README: all listed values are machine-learned estimates of what the stated method would give and should not be cited as calculations or measurements. Some random noise has been added.

In this work, the binding energy (energy released when two neutral defects form a neutral pair) for germanium with substitutional F sitting right next to the Cd_Ge substitutional defect at the ML-estimated HSE06 level is 1.46 eV.
The ML-estimated HSE06 functional places the stepwise interstitial binding energy for an interstitial O atom held at a single Si4V defect in germanium (remark: all defects neutral) at 3.2 eV.
Applied to a single F interstitial and Al at a site normally held by Si side by side in SiGe, ordered as zinc blende (the real alloy is random), ML-estimated HSE06 gives the neutral-pair binding energy as 0.98 eV.
Note that the ML-estimated HSE06 total neutral-cluster binding energy for the Zn2Te2V complex in silicon is 9.6 eV.
